## Cd₃GaAgS₅ (space group Cmmm, #65)
ML-r²SCAN results
formation energy from the elements: -0.66 eV atom⁻¹